# A fitted model's guesses for known or invented materials (not calculations)

Formula, Space group, Method, Remark, Result
a-Y₀.₀₉Ge₀.₄₇Te₀.₄₄, -, ML-r2SCAN with HSE06's shift, a learned potential made the glass; this method failed a lab check, estimated Tauc gap 0.53 eV
(011) SiSe surface, Pnma, ML-r2SCAN+rVV10, -, E_surf 0.22 J m⁻²